LaMg2VN4 (Pmn21), La migration by the vacancy mechanism, charge: 2, path: the easiest | ML-r2SCAN on a learned potential's paths | migration barrier 2.08 eV
CaYSbO (P4/nmm), O migration by the vacancy mechanism, path: the easiest | ML-r2SCAN on a learned potential's paths | migration barrier 1.81 eV
RaSrO<sub>4</sub> (#12), V<sub>Ra</sub> migration, ion charge: 2, path: the easiest | ML-r2SCAN on a learned potential's paths | migration barrier 1.31 eV
SrNi4Ge12 (Im-3), Ge migration by the interstitial mechanism, path: the easiest | ML-r2SCAN on a learned potential's paths | migration barrier 0.32 eV
BaTe (barium telluride) (#225), V<sub>Te</sub> migration, ion charge: -2, path: the easiest | ML-r2SCAN+rVV10 on a learned potential's paths | migration barrier 1.76 eV
AuAl<sub>2</sub> (purple plague) (#225), V<sub>Al</sub> migration, path: the easiest | ML-r2SCAN on a learned potential's paths | migration barrier 1.17 eV
Na4HgTe2 (P4/mmm), Na migration by the interstitial mechanism, charge: 1, path: the easiest | ML-HSE06 on a learned potential's paths | migration barrier 0.25 eV
Zr<sub>5</sub>Sc<sub>5</sub>Ge<sub>6</sub> (#38), V<sub>Ge</sub> migration, path: the easiest | ML-r2SCAN on a learned potential's paths | migration barrier 1.96 eV